# Properties predicted by machine learning for materials that may not exist

crystal, method, remark, ΔE_form [eV atom⁻¹]
(SiO2)0.465(TiO2)0.454(Al2O3)0.081 glass, ML-r2SCAN meta-GGA, a learned potential made the glass, -2.97
(SiO2)0.883(Y2O3)0.117 glass, ML-r2SCAN meta-GGA, a learned potential made the glass, -3.09
Ge47As1Te33S19 glass, ML-r2SCAN+D3, a learned potential made the glass, -0.02
Si0.52Mg0.48O1.366N0.103 glass, ML-r2SCAN meta-GGA, a learned potential made the glass, -2.78
amorphous Ta54Sb46 oxynitride with 31% N, ML-r2SCAN meta-GGA, a learned potential made the glass, -1.83
(Al2O3)0.328(SiO2)0.4(La2O3)0.144(Ta2O5)0.128 glass, ML-r2SCAN meta-GGA, a learned potential made the glass, -3.18
As45Se21S34 glass, ML-r2SCAN+D3, a learned potential made the glass, -0.03
Ge25As8Sb8Se59 glass, ML-r2SCAN+D3, a learned potential made the glass, -0.15